Task: estimate the ML-r²SCAN+rVV10 result for Bi2CaZrO6 [Cm].
Answer: formation energy -2.46 eV/atom

Task: estimate the ML-r²SCAN+rVV10 result for Cs2CdTiSe4 [C2/c].
Answer: formation energy -1.30 eV/atom

Q: What does ML-r²SCANh give for LuBeBO4 [I-4m2]?
A: The formation energy is -3.16 eV/atom.

Task: estimate the ML-hybrid DFT (HSE06) result for Mg2NiF4 [Cmmm].
Answer: formation energy -2.89 eV/atom

Task: estimate the ML-r²SCAN+rVV10 result for SrSnS2 [Pmn21].
Answer: formation energy -1.47 eV/atom

Q: What does ML-DFT (r2SCAN) give for Ti4Ag8Te3S9 [P-1]?
A: The formation energy is -0.75 eV/atom.

Task: estimate the ML-DFT (r2SCAN) result for Ti3TaAl2N2 [P3m1].
Answer: formation energy -1.18 eV/atom

Q: What does ML-DFT (r2SCAN) give for Li2NdCuOSeS [P4/nmm]?
A: The formation energy is -1.86 eV/atom.

Q: What does ML-DFT (PBEsol) give for W3O6(P2O7) [P-62m]?
A: The formation energy is -2.16 eV/atom.

Q: What does ML-DFT (r2SCAN) give for RbPbInF6 [Imma]?
A: The formation energy is -2.77 eV/atom.

Task: estimate the ML-DFT (r2SCAN) result for Fe13Cu2Ga4 [R-3m].
Answer: formation energy -0.03 eV/atom

Task: estimate the ML-DFT (r2SCAN) result for CsHgF4 [C2/c].
Answer: formation energy -1.93 eV/atom

Task: estimate the ML-DFT (r2SCAN) result for Ga2Sn2S5 [Pna21].
Answer: formation energy -0.66 eV/atom

Task: estimate the ML-r²SCAN+U result for RaCu2V2O8 [I-42d].
Answer: formation energy -2.13 eV/atom

Q: What does ML-r²SCAN+rVV10 give for InCSiP [Pmc21]?
A: The formation energy is -0.11 eV/atom.

Q: What does ML-DFT (r2SCAN) give for Ni9Ga2Te2 [I-4m2]?
A: The formation energy is -0.18 eV/atom.